This document contains no calculations or measurements, only machine-learned estimates of what each named method would give. Some random noise has been added.

For the Pt_i defect placed at the BaSi-on-Si(100) interface (remark: an idealized interface), the interfacial segregation energy (energy at the preferred interface site, taking the semiconductor interior as zero) expected from ML-predicted DFT (r2SCAN) is -2.8 eV.
The entry for Mg on In's site next to interstitial Ni in bixbyite In2O3 (Ia-3) records the ML-predicted hybrid DFT (HSE06) association energy (energy cost of separating the pair) for neutral defects as 3.3 eV.
Turning to Cr(110) deposited over an amount of nitrogen equivalent to 0.83 ML on Ta-terminated tungsten carbide-structured TaN(0001) (remark: not checked against measurements), the ML-predicted DFT (r2SCAN) relaxed separation energy per unit area amounts to 4.4 J/m².
For the pair binding energy (neutral defects, isolated defects minus complex) of the Nb–S complex (Nb$_\text{i}$–S$_\text{i}$) in 3C-silicon carbide (No. 216), ML-predicted hybrid DFT (HSE06) yields 2.6 eV.
ML-predicted hybrid DFT (HSE06) association energy for neutral defects (isolated defects minus complex) for the calcium-manganese pair (Ca$_{\mathrm{Ge}}$–Mn$_{\mathrm{Ge}}$) in germanium: 1.7 eV.
For the N_O–Mn_i complex in baddeleyite (ZrO2), the ML-predicted hybrid DFT (HSE06) binding energy for neutral pair from neutral constituents (energy released on pairing) is 3.8 eV.
In the case of a film of AgMg(110) on IrO₂(100) with 1.4e15 boron atoms per square centimetre at the interface (remark: this method has passed no lab check, and failed one on pairs that react), the relaxed separation energy per unit area from ML-predicted r²SCAN+rVV10 is 2.86 J/m².
The interfacial dopant segregation energy obtained with ML-predicted DFT (r2SCAN) for the Mn_i defect at the plane of contact between NiSi₂ and Ge(111) (remark: an idealized interface) is -3.4 eV.
In the case of a film of W(110) on Hf-terminated HfB₂(0001) with an amount of nitrogen equivalent to 1/2 ML at the interface (remark: not checked against measurements), the interfacial work of separation (both surfaces relaxed, impurity retained by the one that binds it more strongly) from ML-predicted DFT (r2SCAN) is 4.2 J/m².
Applied to Ta on Ge's site next to interstitial Zn in zinc-blende SiGe (F-43m, an ordered alloy), ML-predicted hybrid DFT (HSE06) gives the E_b for neutral defects (positive means attraction) as 1.4 eV.
Within ML-predicted DFT (r2SCAN), the dopant segregation energy for interstitial iron at the SiGe(100) face beneath a layer of Ti₀.₈B₀.₂O₁.₆₃N₀.₁₈ (remark: an idealized interface; a learned potential made the glass) comes to -0.31 eV.
For Br on C's site next to interstitial Ag in 3C-SiC (F-43m), we find the ML-predicted hybrid DFT (HSE06) binding energy (positive if they attract) (between neutral defects) to be 0.6 eV.
With the ML-predicted DFT (r2SCAN) functional, the work of separation for an interface holding an amount of carbon equivalent to 1.50 ML between La(111) and Hf-terminated HfB₂(0001) (remark: not checked against measurements) works out to 3.7 J/m².
